{"formula": "monoclinic LaNbO4(110) grown on orthorhombic KCuO2(010), fit 2", "xc": "ML-r2SCAN+rVV10 with HSE06 band edges", "valence offset (film less substrate) [eV]": 0.19}
{"formula": "tetragonal ZnSiAs2(100) grown on monoclinic Ga2O3(100), fit 2", "xc": "ML-r2SCAN+rVV10 with HSE06 band edges", "valence offset (film less substrate) [eV]": 2.87}
{"formula": "orthorhombic AlGaN2(100) [wurtzite (11-20)] grown on rhombohedral RbPrSe2(0001)", "xc": "ML-r2SCAN+rVV10 with HSE06 band edges", "remark": "4f levels left out", "valence offset (film less substrate) [eV]": -3.28}
{"formula": "monoclinic Nb2O5(001) grown on cubic C(100)", "xc": "ML-r2SCAN+rVV10 with HSE06 band edges", "valence offset (film less substrate) [eV]": -2.30}